ML estimates for materials that may not exist

Calculations on Sr$_{4}$Pt$_{2}$Au in No. 51 with ML-r2SCAN yield an elastic constant (C11) of 62 GPa.

With ML-r2SCAN+rVV10, we obtain for SbSr in P-3m1 an elastic constant (C11) of 65 GPa.

With ML-r2SCAN, we obtain for Tm3Sc2Ge5Pd5 in Cm an elastic constant (C11) of 190 GPa.

Calculations on cesium selenate in No. 62 with ML-r2SCAN yield an elastic constant (C11) of 40 GPa.